# Neural-network predictions for possibly hypothetical materials

ML-r2SCAN gives Cs2Mn3(SO4)3(OH)2·2H2O (space group Cmc21) an effective hole mass of 23.0 mₑ.
ML-HSE06 predicts that the Al_N defect in Sr3Al2N4 (space group C2/c) (remark: further charges may be stable) has a (0/-) acceptor level above the valence band of 2.21 eV.
ML-r2SCAN+rVV10 with HSE06 band edges gives a cubic ZnSe(110)/ε-GaSe(0001) junction, fit 2 an E_v(ZnSe) - E_v(GaSe) of -0.68 eV.
ML-r2SCAN+rVV10 with HSE06 band edges predicts that a B1 KI(100)/orthorhombic Rh2S3(001) junction has an E_v(KI) - E_v(Rh2S3) of -1.39 eV.
ML-r2SCAN+rVV10 predicts that Ca2Bi2O2S3 (space group C2/m) (temperature: 300 K) has a lattice thermal conductivity κ_l in the absence of isotopic disorder of 2.14 W m⁻¹ K⁻¹.
ML-r2SCAN gives VNi2Rh (space group Pmmn) an estimated bandgap energy of 0.00 eV.
ML-r2SCAN gives BaSr4CdSi2O12 (space group P-3) a B_0 of 93 GPa.
ML-r2SCAN predicts that the interface between BeCu and 3C-SiC(110) has an interfacial energy γ of 2.24 J/m².